Machine-learning estimates, not calculations

At the estimated HSE06 level, Lu occupying one Hf site adjacent to substitutional Ta on the Hf site in o-HfO2 (Pca21) shows a binding energy (positive if they attract) (Lu_Hf(-1) + Ta_Hf(-4) → Lu_Hf–Ta_Hf(-5)) of -0.39 eV.

According to estimated HSE06, the first-neighbour pair formed by the Cl_i defect and a single Mg atom replacing Ti in rutile TiO2 (P42/mnm) (remark: shallow levels aren't counted) has a E(-2/-3) − E_VBM of 2.97 eV.

At the ML-HSE06 level, C substituting for Al directly beside substitutional Ga on the Al site in θ-Al2O3 (remark: shallow levels aren't counted) shows a transition level above valence band (+2/+1) of 0.3 eV.

According to ML-estimated HSE06, a beryllium interstitial beside fluorine in place of one nitrogen atom in wurtzite GaN (remark: shallow levels aren't counted) has a ε(+2/0) above the valence band maximum of 2.94 eV.

According to surrogate HSE06, the V_Si-Ni_i pair in diamond cubic Si (Fd-3m) (remark: shallow levels aren't counted) has a 0/-1 level relative to the VBM of 0.57 eV.

At the ML-estimated HSE06 level, a vacancy on the Si site next to a Co interstitial in 4H-SiC (P63mc) shows a binding energy evaluated at the valence band's top of 2.4 eV.

At the ML-HSE06 level, the C_Sn-F_i pair in romarchite (SnO) shows a defect-pair binding energy for C_Sn(0) + F_i(-1) → C_Sn–F_i(-1) of 0.58 eV.

At the estimated HSE06 level, a single Cu interstitial paired with a vacancy left by a missing N atom at nearest-neighbour distance in sinoite (Si2N2O) shows a pair binding energy at total charge -2 of 1.66 eV.

According to estimated HSE06, Ag substituting for In paired with a P atom occupying an O site in cubic In2O3 (remark: shallow levels aren't counted) has a thermodynamic +4/+3 level above the valence band of 1.29 eV.

According to ML-HSE06, the Sb_Zr-Zn_Zr complex in monoclinic ZrO2 has a pair binding energy (Sb_Zr(+1) + Zn_Zr(-1) → Sb_Zr–Zn_Zr(0)) of 0.46 eV.

At the ML-estimated HSE06 level, As on Si's site next to Mg on Si's site in beta-Si3N4 (remark: shallow levels aren't counted) shows a transition level for 0/-1 relative to the VBM of 0.87 eV.

At the ML-HSE06 level, the Fe_Mg-Na_i complex in rock-salt MgO shows a fixed-charge binding energy (q = +3) of -0.82 eV.

According to estimated HSE06, N on Te's site next to P on Te's site in zinc-blende CdTe (F-43m) (remark: shallow levels aren't counted) has a transition level above valence band (0/-2) of 0.52 eV.

At the surrogate HSE06 level, one Si atom in place of a host Y atom paired with Mg occupying one Y site at nearest-neighbour distance in bixbyite Y2O3 shows a binding energy (positive if they attract) (Mg_Y(0) + Si_Y(+1) → Mg_Y–Si_Y(+1)) of 0.8 eV.

According to estimated HSE06, a nearest-neighbor pair of a Cu interstitial and Fe on the Zr site in zircon-type ZrSiO4 (remark: shallow levels aren't counted) has an energy of the +1/0 transition above the valence band top of 2.81 eV.

According to ML-HSE06, Ge at a site normally held by Zn and Al occupying one In site side by side in InGaZnO4 (P2/m) (an ordered alloy) has a binding energy in the neutral charge state of 0.01 eV.